Surrogate-model predictions

[ML-r2SCAN+rVV10] tetragonal RuO₂ (100) covered by hexagonal Ru (101̄0): interface separation energy = 3.13 J/m^2
[ML-r2SCAN+rVV10] Sr-ended SrHfO₃ (101) (orthorhombic perovskite type) with a Hf (0001) overlayer (remark: this method failed a lab check: a work of adhesion's change between two substrates): work of interfacial separation per unit area = 1.4 J/m^2
[ML-r2SCAN+rVV10] cubic SrTiO₃ (100) covered by cubic ErMg (100) (remark: this method failed a lab check: work of separation): interface separation energy = 3.7 J/m^2
[ML-r2SCAN+rVV10] I41/amd YSi2(101) on Pmn21 Cu3AsS4(010) (remark: this method failed a lab check: work of separation): interface separation energy = 2.35 J/m^2
[ML-r2SCAN+rVV10] orthorhombic V₂B₃ (010) covered by tetragonal IrO₂ (110): interface separation energy = 4.51 J/m^2
[ML-r2SCAN+rVV10] triclinic Te₃SeO₈ (001) covered by hexagonal ThIr₅ (101̄0) (remark: this method failed a lab check: work of separation): interface separation energy = 2.04 J/m^2
[ML-r2SCAN+rVV10] trigonal PtTe₂ (0001) covered by cubic Al (110): interface separation energy = 0.76 J/m^2
[ML-r2SCAN+rVV10] TiO₂ (101) [I4₁/amd] covered by cubic SrHg (100) (remark: this method failed a lab check: work of separation): interface separation energy = 1.94 J/m^2
[ML-r2SCAN+rVV10] ReB₂ (112̄0) (rhenium diboride type) with a Sb (0001) overlayer (remark: this method has passed no lab check, and failed one on pairs that react): work of interfacial separation per unit area = 1.91 J/m^2
[ML-r2SCAN+rVV10] Pm-3m HfRu(100) on Fd-3m LaRh2(100): interface separation energy = 4.53 J/m^2
[ML-r2SCAN+rVV10] F-43m NiMnSb(110) on P63/mmc Cr2AlC(0001): interface separation energy = 3.78 J/m^2
[ML-r2SCAN+rVV10] cubic Al (111) covered by cubic FeNi₃ (100): interface separation energy = 4.65 J/m^2
[ML-r2SCAN+rVV10] hexagonal WSe₂ (0001) covered by rhombohedral CaPtF₆ (011̄2): interface separation energy = 0.23 J/m^2
[ML-r2SCAN+rVV10] Mg(0001) on WO3(010) (monoclinic tungsten trioxide structure) (remark: this method failed a lab check: a work of adhesion's change between two substrates): work of interfacial separation per unit area = 1.92 J/m^2
[ML-r2SCAN+rVV10] rhombohedral BaTiF₆ (101̄0) covered by cubic Cu (100) (remark: this method failed a lab check: work of separation): interface separation energy = 0.34 J/m^2
[ML-r2SCAN+rVV10] tetragonal TaO₂ (100) covered by hexagonal TaGe₂ (101̄0): interface separation energy = 1.34 J/m^2
[ML-r2SCAN+rVV10] HfC (001) (rock salt type) with a Pt₃Sn (111) overlayer (remark: this method has passed no lab check, and failed one on pairs that react): work of interfacial separation per unit area = 2.59 J/m^2
[ML-r2SCAN+rVV10] cubic Na (110) covered by cubic TmAu (111): interface separation energy = 1.2 J/m^2
[ML-r2SCAN+rVV10] cubic PdCu₃ (100) covered by cubic PtSn₂ (110): interface separation energy = 2.52 J/m^2
[ML-r2SCAN+rVV10] Cmcm Fe3Al2Si4(010) on P63/mmc Mg(10-11): interface separation energy = 2.05 J/m^2
[ML-r2SCAN+rVV10] tetragonal Y₂BiO₂ (101) covered by orthorhombic ZrTe₅ (010): interface separation energy = 0.82 J/m^2
[ML-r2SCAN+rVV10] MgO (110) (rock salt type) with a CoAl (110) overlayer (remark: this method failed a lab check: a work of adhesion's change between two substrates): work of interfacial separation per unit area = 2.08 J/m^2
[ML-r2SCAN+rVV10] tetragonal NbIr (110) covered by cubic MgAu (110): interface separation energy = 3.02 J/m^2
[ML-r2SCAN+rVV10] tetragonal WB (001) covered by orthorhombic BaAg₂ (011): interface separation energy = 1.84 J/m^2